Surrogate-model predictions

Al(100) on top of Bi2In4S9(100) by ML-estimated r²SCAN+rVV10 (remark: this method failed a lab check: work of separation) → work per unit area to separate the interface into two free surfaces 0.58 J/m²